{"formula": "Ru(0001) on Ta-ended TaB2(0001) (aluminium diboride structure)", "xc": "ML-r2SCAN+rVV10", "remark": "this method failed a lab check", "interfacial cleavage energy [J/m^2]": 6.18}
{"formula": "InZn2VO6", "sg": "P-1, #2", "case": "at 300 kelvin", "xc": "ML-DFT-r2SCAN", "isotopically pure κph [W/m-K]": 3.03}
{"formula": "RbTh2AsP2", "sg": "P-3m1, #164", "xc": "ML-HSE06 with spin-orbit coupling", "estimated band gap Eg [eV]": 1.11}
{"formula": "potassium tantalate/lanthanum scandate heterojunction, coherently strained to (001)-oriented PrScO3", "xc": "an ML model of a dielectric-dependent hybrid + spin-orbit coupling", "remark": "this method failed a lab check", "ΔEv (first layer relative to the second layer) [eV]": 0.02}
{"formula": "alumina with a crystalline Mo3ZrN4 overlayer", "xc": "ML-DFT-r2SCAN", "remark": "a learned potential made the glass; this method failed a lab check", "gate electrode EWF [eV]": 3.43}
{"formula": "cubic LaNi2(111) contact to half-Heusler yttrium platinum antimonide (110)", "xc": "ML-r2SCAN+rVV10 with HSE06 band edges", "remark": "this method failed a lab check", "ΦBn [eV]": 0.75}
{"formula": "Ag2ErInS4(110) surface", "sg": "Imma, #74", "xc": "ML-DFT-r2SCAN", "remark": "4f levels left out", "ionization energy [eV]": 5.50}
{"formula": "PdSnF6", "sg": "R-3, #148", "xc": "ML-DFT-r2SCAN", "me* [m_0]": 13.4}
{"formula": "InTlTe2(10-14) surface", "sg": "R-3m, #166", "xc": "ML-r2SCAN+rVV10", "vacuum work function [eV]": 4.61}
{"formula": "Rb2CaAs2S6", "sg": "P1, #1", "xc": "ML-r2SCAN+rVV10", "incompressibility [GPa]": 18.5}
{"formula": "alpha-P4S5", "xc": "ML-r2SCAN+rVV10", "incompressibility [GPa]": 12.7}
{"formula": "BaFeB", "sg": "P4/nmm, #129", "xc": "ML-DFT-r2SCAN", "unscreened plasma frequency [eV]": 2.04}
{"formula": "Na5GeP3", "sg": "C2/c", "case": "(11-1) surface", "xc": "ML-DFT-r2SCAN", "E_ads of NH3 (r2SCAN) [eV]": -0.56}
{"formula": "Sc6NiTe2", "sg": "P-62m", "xc": "ML-DFT-r2SCAN", "direction-averaged coefficient of linear thermal expansion (CLTE) at 300 K [ppm/K]": 13.5}
{"formula": "MgInAlSiS6", "sg": "P31, #144", "xc": "ML-DFT-r2SCAN", "incompressibility [GPa]": 28.0}
{"formula": "glassy Hf–Ta–Y–W–O (16.6 at.% Hf, 8 at.% Ta, 4.8 at.% Y, 2.6 at.% W and 68.1 at.% O)", "xc": "ML-r2SCAN+rVV10", "remark": "a learned potential made the glass", "tensile modulus [GPa]": 115}